Surrogate-model predictions

At the estimated r2SCAN+rVV10 level, cubic LuRh2(100)/cubic GaP(100) (remark: this method failed a lab check: work of separation) shows a W_sep of 4 J/m^2.
According to estimated r2SCAN+rVV10, rhombohedral ZrCl2(0001)/orthorhombic Ag2SO4(001) has a W_sep of 0.4 J/m^2.
At the estimated r2SCAN+rVV10 level, orthorhombic Nb2B3(010)/tetragonal MgF2(101) (remark: this method failed a lab check: work of separation) shows a W_sep of 0.8 J/m^2.
According to estimated r2SCAN+rVV10, P4/mmm TaRu(101) on Fm-3m Co2FeAl(100) has a W_sep of 4.7 J/m^2.
At the estimated r2SCAN+rVV10 level, hexagonal Ti(0001)/α-CdP2(110) (remark: this method failed a lab check: work of separation) shows a W_sep of 3 J/m^2.
According to estimated r2SCAN+rVV10, tetragonal ZnGa2S4(100)/scheelite-type HfGeO4(001) has a W_sep of 0.3 J/m^2.
According to estimated r2SCAN+rVV10, B2 VTc(110)/hexagonal MoC(10-10) has a W_sep of 6.1 J/m^2.
According to estimated r2SCAN+rVV10, cubic MgAu(111)/hexagonal AuSn(10-11) has a W_sep of 1.9 J/m^2.